Crystal	Theory	Remark	W_sep [J m-2]
CuAu(101) on a BaO-terminated cubic perovskite-structured BaZrO3(001) substrate	ML-r2SCAN+rVV10	this method failed a lab check	0.80